Values estimated by a neural network for possibly hypothetical materials (not simulated directly).

monoclinic Sr3Ag4Bi3Pd9 in Cm, Pd/Ag site exchange, charge: 0
functional: ML-r2SCAN meta-GGA
energy required to interchange two atoms on nearby lattice sites: 0.1 eV

rhombohedral Hg3Sb4O9(10-11) in R3c
functional: ML-r2SCAN meta-GGA
E_surf: 0.3 J/m²